Surrogate-model predictions

P4/mmm CoPt(100) on Fm-3m Na2O(111) by ML-r²SCAN+rVV10 (remark: this method failed a lab check: work of separation) => work of interfacial separation 0.76 J/m²
Bi2Al4O9(001) (Pbam)/NaHoS2(10-14) (R-3m) by ML-r²SCAN+rVV10 => work of interfacial separation 0.59 J/m²